Properties predicted by machine learning for known or invented materials:

[ML-r2SCAN meta-GGA] copper francium sulfide (CuFrS2) (space group P3m1): B/G ratio = 2.89